Values estimated by a neural network for real and hypothetical materials (not calculations).

monoclinic Zn₃Si₅Ge₆As₁₀ in Cc by ML-DFT-r2SCAN => shear modulus 47.5 GPa
La2Hf6Ti3V5Co9 in Cmcm by ML-DFT-r2SCAN => bulk modulus 120 GPa